CoNiGa₃ (No. 10) was studied in ML-r2SCAN meta-GGA, where its elastic constant C12 equals 96 GPa.
Within ML-r2SCAN+rVV10, KGaSe₂ (No. 9) is found to have an elastic constant C12 of 16 GPa.